Properties predicted by machine learning for possibly hypothetical materials (not first-principles results):

SrCu2Si (space group R-3m, No. 166) was studied in ML-DFT-r2SCAN, where its cohesive energy equals 3.86 eV/atom.
Sc3Ti8PN4 (space group I-43m) was studied in ML-DFT-r2SCAN, where its cohesive energy equals 5.82 eV/atom.